Rough figures, taken from calculations and perturbed at random

Calculations on the nearest-neighbour pair of Zr on the Hf sublattice and the O monovacancy in ferroelectric orthorhombic HfO2 with approximate HSE06 yield a (+1/0) level measured from the valence band maximum of 3.79 eV.